ML-r²SCAN predicts that Sr4Cu8Hg6O3 in I-4m2 has a bandgap calculated with spin–orbit coupling (SOC) of 0.00 eV.
ML-r²SCAN gives chromium hafnium nitride (CrHf₁₅N₈) in Imm2 a bandgap calculated with spin–orbit coupling (SOC) of 0.00 eV.
ML-HSE06 gives As2 Li2 Rb1 S3 Sb1 Se3 in C2/m a bandgap calculated with spin–orbit coupling (SOC) of 1.79 eV.
ML-r2SCAN+rVV10 predicts that vanadium molybdenum telluride (VMo₂Te₆) in C2/m has a bandgap calculated with spin–orbit coupling (SOC) of 0.01 eV.